1. Ba<sub>4</sub>Bi<sub>2</sub>Ge<sub>7</sub>In<sub>6</sub>Sb<sub>12</sub>Zn<sub>3</sub> in I-42m, No. 121: ML-r2SCAN+rVV10 cohesive energy including spin-orbit coupling 3.08 eV per atom
2. Sc6AlSi2 in Immm: ML-r2SCAN meta-GGA C66 62.7 GPa